Estimated by a model fitted to DFT

hexagonal copper aluminum oxide (10-10) on top of cubic silver chloride (100) / estimated r2SCAN+rVV10 / ideal work of separation (W_sep) 0.6 J m-2
cubic thorium(IV) phosphide (110) on top of hexagonal chromium disilicide (10-10) / estimated r2SCAN+rVV10 / ideal work of separation (W_sep) 3.1 J m-2
body-centered cubic tungsten(110) on top of cubic HoTl(111) / estimated r2SCAN+rVV10 / ideal work of separation (W_sep) 3.1 J m-2
tetragonal tungsten disilicide (101) on top of B2 SmRh(111) / estimated r2SCAN+rVV10 / ideal work of separation (W_sep) 3.7 J m-2
orthorhombic Pd7Se4(010) on top of body-centered cubic tungsten(110) / estimated r2SCAN+rVV10 / ideal work of separation (W_sep) 3.4 J m-2
bct indium(001) on top of orthorhombic ScAlN2(010) [wurtzite (10-10)] / estimated r2SCAN+rVV10 (remark: this method failed a lab check: work of separation) / ideal work of separation (W_sep) 1.4 J m-2
orthorhombic Ir2Si(010) on top of hexagonal magnesium diboride (0001) / estimated r2SCAN+rVV10 / ideal work of separation (W_sep) 4.4 J m-2
I4/mcm Zr2Si(001) on P6/mmm LaZn5(0001) / estimated r2SCAN+rVV10 / ideal work of separation (W_sep) 3.2 J m-2
I4/mmm Gd2BiO2(101) on P-421c Pd4S(100) / estimated r2SCAN+rVV10 / ideal work of separation (W_sep) 2 J m-2
tetragonal Hf3Ge(110) on top of orthorhombic perovskite NdRhO3(100) / estimated r2SCAN+rVV10 (remark: this method failed a lab check: work of separation) / ideal work of separation (W_sep) 5.6 J m-2
rhombohedral nickel subsulfide (10-11) on top of body-centered cubic sodium(100) / estimated r2SCAN+rVV10 / ideal work of separation (W_sep) 1.2 J m-2
L12 trinickel silicide (111) on top of orthorhombic iron diphosphide (001) / estimated r2SCAN+rVV10 (remark: this method failed a lab check: work of separation) / ideal work of separation (W_sep) 3.3 J m-2
Cmcm InVO4(011) on I41/a BaWO4(001) / estimated r2SCAN+rVV10 / ideal work of separation (W_sep) 1 J m-2
cubic LaCd(110) on top of tetragonal iron platinum (001) / estimated r2SCAN+rVV10 / ideal work of separation (W_sep) 3.2 J m-2
tetragonal zinc gallium selenide (001) on top of orthorhombic silver copper sulfide (010) / estimated r2SCAN+rVV10 / ideal work of separation (W_sep) 0.9 J m-2
Pnma PtSi(011) on P42/m La2Pd2O5(100) / estimated r2SCAN+rVV10 (remark: this method failed a lab check: work of separation) / ideal work of separation (W_sep) 2 J m-2